Estimates for ideal, clean interfaces

the CaTiO$_3$(100)/Cu(001) interface was studied in surrogate r2SCAN+rVV10 (remark: this method failed a lab check: a work of adhesion's change between two substrates), where its ideal work of separation (W$_{sep}$) equals 1 J/m².
Al(111) on Ta-ended TaN(10−12) (tungsten carbide structure) was studied in surrogate r2SCAN+rVV10 (remark: this method has passed no lab check, and failed one on pairs that react), where its ideal work of separation (W$_{sep}$) equals 3.3 J/m².
Within surrogate r2SCAN+rVV10, CoSi$_2$(110) [Fm$\bar{3}$m] on a Nb$_3$B$_4$(001) [Immm] substrate is found to have a separation work of 4.1 J/m².
Within surrogate r2SCAN+rVV10, HfH$_2$(101) [I4/mmm] on a CaCd$_2$Sb$_2$(10$\bar{1}$1) [P$\bar{3}$m1] substrate (remark: this method failed a lab check: work of separation) is found to have a separation work of 0.9 J/m².
YRh$_2$(110) [Fd$\bar{3}$m] on a NdAlO$_3$(11$\bar{2}$0) [R$\bar{3}$c] substrate was studied in surrogate r2SCAN+rVV10 (remark: this method failed a lab check: work of separation), where its separation work equals 2 J/m².
Within surrogate r2SCAN+rVV10, LaPd$_3$(110) [Pm$\bar{3}$m] on a Lu$_2$Ti$_2$O$_7$(110) [Fd$\bar{3}$m] substrate (remark: this method failed a lab check: work of separation) is found to have a separation work of 1.4 J/m².
Within surrogate r2SCAN+rVV10, GeO$_2$(100) [P4$_2$/mnm] on a LaSF(001) [P4/nmm] substrate is found to have a separation work of 0.3 J/m².
Cu$_2$HgSiSe$_4$(010) [Pmn2$_1$] on a Cs$_2$HgO$_2$(101) [I4/mmm] substrate was studied in surrogate r2SCAN+rVV10, where its separation work equals 0.2 J/m².
Within surrogate r2SCAN+rVV10, CuMnAs(100) [P4/nmm] on a VRh$_3$(100) [Pm$\bar{3}$m] substrate is found to have a separation work of 3.8 J/m².
ZrC(100) [Fm$\bar{3}$m] on a TiSi(210) [Pnma] substrate was studied in surrogate r2SCAN+rVV10, where its separation work equals 2 J/m².
Within surrogate r2SCAN+rVV10, YNi$_2$(100) [Fd$\bar{3}$m] on a WSi$_2$(001) [I4/mmm] substrate is found to have a separation work of 3.9 J/m².
Within surrogate r2SCAN+rVV10, NaF(100) [Fm$\bar{3}$m] on an OsAl$_2$(101) [I4/mmm] substrate is found to have a separation work of 0.8 J/m².
Pd$_5$B$_2$(100) [C2/c] on a Ti(10$\bar{1}$1) [P6$_3$/mmc] substrate was studied in surrogate r2SCAN+rVV10, where its separation work equals 4.5 J/m².
the TaN-terminated ε-TaN-structured TaN(11$\bar{2}$1)/Ca(111) interface was studied in surrogate r2SCAN+rVV10 (remark: this method has passed no lab check, and failed one on pairs that react), where its ideal work of separation (W$_{sep}$) equals 2.2 J/m².
Within surrogate r2SCAN+rVV10, Pnma AlO2H(100) on Pbcn AlTaO4(001) is found to have a separation work of 2.1 J/m².
Within surrogate r2SCAN+rVV10, PdCoO$_2$(0001) [R$\bar{3}$m] on a Hf$_3$AlN(001) [Cmcm] substrate is found to have a separation work of 5.4 J/m².